Calculated results with some random noise added

We ran approximate HSE06 on one Cl atom in place of a host O atom directly beside the Hf-on-Al substitution in α-Al2O3 and found that its pair binding energy for a Fermi level at the valence band's top is -0.65 eV.
When the In_Hf-La_Hf pair in monoclinic HfO2 (P21/c) is calculated with approximate HSE06 (remark: the host may rearrange around In_Hf–La_Hf(+2); the host may rearrange around In_Hf(+1); the host may rearrange around La_Hf(+1)), the binding energy for In_Hf(+1) + La_Hf(+1) → In_Hf–La_Hf(+2) is 1 eV.
When the As-on-Si substitution next to Cl at a site normally held by C in 4H-SiC is calculated with approximate HSE06, the binding energy associated with As_Si(+1) + Cl_C(+1) → As_Si–Cl_C(+2) is 0.49 eV.
When interstitial Ni diffusion in Si (Fd-3m) (diamond-cubic, charge 0) is calculated with approximate r2SCAN, the activation energy for migration (in all three dimensions) is 0.32 eV.
We ran approximate HSE06 on In substituting for Ga with Be substituting for Ga as its nearest neighbour in alpha-GaN and found that its binding energy for all-neutral constituents is 0.18 eV.
When a gallium atom occupying a silicon site paired with substitutional tin on the silicon sublattice in α-quartz SiO2 is calculated with approximate HSE06, the binding energy (positive if they attract) (Fermi level at mid-gap) is 0.13 eV.